# A fitted model's guesses for known or invented materials (not simulated directly)

crystal, symmetry, case, theory, remark, ionization potential (IP) [eV]
Sm3Ga2Ni2Au3O14 (1-10) surface, P-1, from the bulk band edges, ML-HSE06, 4f levels left out, 6.66
HgCdSe2 (100) surface, Pna2_1, from the bulk band edges, ML-HSE06, -, 5.95
hafnyl nitrate (HfO(NO3)2), C2/c, "(001) surface plane, from the bulk band edges", ML-HSE06, -, 9.74
KBaPbF5, P3m1, "(0001) surface, from the bulk band edges", ML-HSE06, -, 6.13
Sr7Sc4Se13 (010) surface, C2/c, from the bulk band edges, ML-HSE06, -, 4.60
MgSi2B2O8 (101) surface, Pnma, from the bulk band edges, ML-HSE06, -, 9.07
chalcopyrite magnesium germanium phosphide (001) surface, -, from the bulk band edges, ML-HSE06, -, 5.88
LaAg7Al6O14 (01-12) surface, R-3, from the bulk band edges, ML-r2SCAN, -, 5.28
Mg2HgZn2Se5 (001) surface, I-4m2, from the bulk band edges, ML-HSE06, -, 6.01
Ni(ClO3)2, Pa-3, "(111) surface, from the bulk band edges", ML-r2SCAN, -, 8.39
Y10S19, P42/n, "(001) surface, from the bulk band edges", ML-HSE06, -, 6.18
Ca2VO4 (010) surface, Pbam, from the bulk band edges, ML-r2SCAN+U, -, 3.29
TbPr3S2O4, P-3m1, "(10-10) surface, from the bulk band edges", ML-r2SCAN, 4f levels left out, 5.61
AgAlTeSe (010) surface, Cc, from the bulk band edges, ML-HSE06, -, 5.94
K3Ce3ZrS8 (10-14) surface, R-3m, from the bulk band edges, ML-HSE06, -, 4.53
TiO(NO3)2, Fdd2, "(131) surface, from the bulk band edges", ML-HSE06, -, 9.70